Predictions of a model fitted to DFT for materials that may not exist (not first-principles results).

La2CoInBi (P4/mmm)
functional: ML-r²SCAN+rVV10
cohesive energy with spin-orbit coupling: 4.2 eV/atom